| Formula | Functional | Remark | Static relative permittivity |
|---|---|---|---|
| amorphous Ge28P17Si4Te51 | ML-r2SCAN | a learned potential made the glass | 25.0 |
| a-Hf–Sr–Y–O (30.1 at.% Hf, 2.8 at.% Sr, 1.7 at.% Y and 65.5 at.% O) | ML-r2SCAN | a learned potential made the glass | 18.4 |